Rough figures, taken from calculations and perturbed at random

formula & space group & system & theory & remark & result \\
\hline
monoclinic HfO2 & - & Si occupying one Hf site adjacent to Al occupying one Hf site & approximate HSE06 & the host may rearrange around Al_Hf–Si_Hf(+1); the host may rearrange around Al_Hf–Si_Hf(+2) & transition level above valence band (+2/+1) 0.33 eV \\
GaN & - & -3 state of Ga-site In with an adjacent Ga vacancy, wurtzite & approximate HSE06 & - & energy barrier for diffusion (excluding formation) (within the (0 0 1) plane) 2.71 eV \\
4H-SiC & P63mc & Cl on C's site next to vanadium (V, which isn't a vacancy) on Si's site & approximate HSE06 & - & complex binding energy for Cl_C (q = +1) + vanadium_Si (q = -1) → (Cl_C-vanadium_Si) (q = 0) (positive means attraction) 1.71 eV \\